Estimated by a model fitted to DFT

AgI (111)A deposited on InS (010) | surrogate r2SCAN+rVV10 | work of separation 0.36 J/m^2
Pt (100) deposited on InTe (111) | surrogate r2SCAN+rVV10 | work of separation 2.89 J/m^2
MnPd (110) deposited on Ti$_6$Ge$_5$ (011) | surrogate r2SCAN+rVV10 | work of separation 2.95 J/m^2
CoPt (100) deposited on AgScSe$_2$ (10$\bar{1}$2) | surrogate r2SCAN+rVV10 (remark: this method failed a lab check: work of separation) | work of separation 2.16 J/m^2
Pb (100) deposited on Si (100) | surrogate r2SCAN+rVV10 (remark: this method failed a lab check: work of separation) | work of separation 1.23 J/m^2
Cd (10$\bar{1}$1) deposited on Ti$_3$Al (10$\bar{1}$0) | surrogate r2SCAN+rVV10 | work of separation 2.67 J/m^2
Pm-3n Nb3Au(100) on P63/mmc Ta2GaC(0001) | surrogate r2SCAN+rVV10 | work of separation 5 J/m^2
Fdd2 PtF4(110) on P42/m La2Pd2O5(100) | surrogate r2SCAN+rVV10 | work of separation 2.39 J/m^2
TiSi$_2$ (001) (Cmcm) deposited on PrHg (100) | surrogate r2SCAN+rVV10 | work of separation 2.44 J/m^2
Nb$_3$Si$_2$ (111) deposited on AgAlTe$_2$ (110) | surrogate r2SCAN+rVV10 (remark: this method failed a lab check: work of separation) | work of separation 2.09 J/m^2
I4mm BaSrTi2O6(100) [perovskite (110)] on R-3m NaLuS2(10-14) | surrogate r2SCAN+rVV10 | work of separation 0.83 J/m^2
Ti$_2$N (110) deposited on Zr$_5$Te$_4$ (110) | surrogate r2SCAN+rVV10 | work of separation 2.14 J/m^2
Pt (111) deposited on PdCu$_3$ (110) | surrogate r2SCAN+rVV10 | work of separation 3.63 J/m^2
ThNiSn (110) deposited on ZrS$_2$ (0001) | surrogate r2SCAN+rVV10 | work of separation 1.27 J/m^2
TiAl (101) deposited on Cr$_3$C$_2$ (001) | surrogate r2SCAN+rVV10 | work of separation 4.32 J/m^2
Pm-3m HoMg(100) on Im-3m Ir3Ge7(110) | surrogate r2SCAN+rVV10 | work of separation 3.3 J/m^2
Ba(110) on Hf-ended SrHfO3(101) (orthorhombic perovskite structure) | surrogate r2SCAN+rVV10 (remark: this method failed a lab check: a work of adhesion's change between two substrates) | work of separation 1.42 J/m^2
Im-3m Nb(100) on P-4m2 InGaAs2(112) [zincblende (110)] | surrogate r2SCAN+rVV10 (remark: this method failed a lab check: work of separation) | work of separation 3.13 J/m^2
Sc$_2$O$_2$S (0001) deposited on WS$_2$ (0001) | surrogate r2SCAN+rVV10 | work of separation 0.29 J/m^2
V$_3$S (100) deposited on YCu$_5$ (11$\bar{2}$1) | surrogate r2SCAN+rVV10 | work of separation 2.87 J/m^2
NbP (101) deposited on fcc Co (100) | surrogate r2SCAN+rVV10 | work of separation 3.97 J/m^2
ZnGa$_2$O$_4$ (111) deposited on ZnO (0001)A | surrogate r2SCAN+rVV10 | work of separation 3.1 J/m^2
P63/mmc AuSn(10-11) on Fm-3m Cu(100) | surrogate r2SCAN+rVV10 | work of separation 2.31 J/m^2
Pt$_2$Si (112) deposited on KZnF$_3$ (110) | surrogate r2SCAN+rVV10 (remark: this method failed a lab check: work of separation) | work of separation 0.55 J/m^2